Surrogate-model predictions

{"formula": "trigonal CaZn2As2(10-11) on top of tetragonal LaOF(001)", "xc": "estimated r²SCAN+rVV10", "work of interfacial separation [J m⁻²]": 1.04}
{"formula": "cubic LaRh2(110) on top of NaCl-type NaI(110)", "xc": "estimated r²SCAN+rVV10", "remark": "this method failed a lab check: work of separation", "work of interfacial separation [J m⁻²]": 0.75}
{"formula": "tetragonal Ti5Te4(110) on top of tetragonal BaNb7O9(001)", "xc": "estimated r²SCAN+rVV10", "work of interfacial separation [J m⁻²]": 0.54}
{"formula": "hexagonal close-packed Lu(0001) on top of hexagonal Dy(0001)", "xc": "estimated r²SCAN+rVV10", "work of interfacial separation [J m⁻²]": 2.42}
{"formula": "hexagonal Tb(10-11) on top of orthorhombic Zr3AlN(021)", "xc": "estimated r²SCAN+rVV10", "work of interfacial separation [J m⁻²]": 2.94}
{"formula": "cubic TiC(100) on top of rhombohedral CuRhO2(01-12)", "xc": "estimated r²SCAN+rVV10", "remark": "this method failed a lab check: work of separation", "work of interfacial separation [J m⁻²]": 2.72}
{"formula": "orthorhombic Pd7Se4(010) on top of rhombohedral RhF3(01-12)", "xc": "estimated r²SCAN+rVV10", "remark": "this method failed a lab check: work of separation", "work of interfacial separation [J m⁻²]": 1.4}
{"formula": "P63/mmc Tc(10-10) on Fm-3m ThP(100)", "xc": "estimated r²SCAN+rVV10", "work of interfacial separation [J m⁻²]": 2.88}